Learned estimates of DFT results for materials that may not exist (not first-principles results):

| crystal | space group | theory | mh* [m_e] |
|---|---|---|---|
| InHS | P-6m2, No. 187 | ML-r²SCAN | 0.67 |
| CsYTe2 | P63/mmc | ML-r²SCAN+rVV10 | 0.63 |
| Zn2NF | Pna21, No. 33 | ML-r²SCAN | 2.64 |
| C7H7RbO6S | P21, No. 4 | ML-r²SCAN+rVV10 | 8.8 |
| PbVF5 | I4/m | ML-r²SCAN+U | 11.8 |
| Li4BiSc3S8 | R-3m, No. 166 | ML-r²SCAN | 0.68 |
| flinkite (Mn3(AsO4)(OH)4) | - | ML-r²SCAN+U | 12.9 |
| Lu11La5O24 | P1, No. 1 | ML-r²SCAN | 4.9 |